Approximate values from a learned model for known or invented materials (not simulated directly):

ML-r2SCAN+U+rVV10 gives Mn3VCrTe5Se4 (space group P4/mmm) (remark: without LO-TO splitting) a highest zone-center phonon of 255 cm-1.
ML-DFT (r2SCAN) gives LiSn2P3 (space group I212121) (remark: without LO-TO splitting) a highest zone-center phonon of 398 cm-1.
ML-r2SCANh gives Zn5TeS4 (space group I-4m2) (remark: without LO-TO splitting) a highest zone-center phonon of 333 cm-1.
ML-DFT (r2SCAN) predicts that Ca2VS3F2 (space group Pnma) (remark: without LO-TO splitting) has a highest zone-center phonon of 516 cm-1.
ML-DFT (r2SCAN) predicts that Sr8Ca7MgCu8Pd7Pt (space group Amm2) (remark: without LO-TO splitting) has a highest zone-center phonon of 227 cm-1.
ML-r2SCAN+rVV10 gives Rb2LiVS4 (space group Fddd) (remark: without LO-TO splitting) a highest zone-center phonon of 525 cm-1.
ML-DFT (r2SCAN) gives Sc3PC2 (space group P63/mmc) (remark: without LO-TO splitting) a highest zone-center phonon of 660 cm-1.
ML-DFT (r2SCAN) predicts that K5Sr3V3Cr2S16 (space group P-1) (remark: without LO-TO splitting) has a highest zone-center phonon of 504 cm-1.
ML-r2SCAN+U predicts that BaSrSiGeMo2O10 (space group C2/m) (remark: without LO-TO splitting) has a highest zone-center phonon of 893 cm-1.
ML-DFT (r2SCAN) predicts that At3AsO4 (space group Pmn21) (remark: without LO-TO splitting) has a highest zone-center phonon of 717 cm-1.
ML-r2SCAN+rVV10 predicts that Hf3F8 (space group P-3m1) (remark: without LO-TO splitting) has a highest zone-center phonon of 564 cm-1.
ML-DFT (r2SCAN) predicts that Ca2PuO4 (space group I4/mmm) (remark: without LO-TO splitting) has a highest zone-center phonon of 583 cm-1.
ML-r2SCAN+rVV10 predicts that Mg3(YO3)(OH)2F (space group P21/m) (remark: without LO-TO splitting) has a highest zone-center phonon of 3650 cm-1.
ML-DFT (r2SCAN) predicts that BaCa2(CO3)2I2 (space group Cmcm) (remark: without LO-TO splitting) has a highest zone-center phonon of 1649 cm-1.
ML-DFT (r2SCAN) predicts that MnVCuAgO4 (space group P-1) (remark: without LO-TO splitting) has a highest zone-center phonon of 720 cm-1.
ML-r2SCAN+U gives LaCoN3 (space group P-3c1) (remark: without LO-TO splitting) a highest zone-center phonon of 1723 cm-1.